* Na(110) on Mo-ended SrMoO3(001) (cubic perovskite structure): ML-r2SCAN+rVV10 (remark: this method failed a lab check) work of separation 1.26 J/m²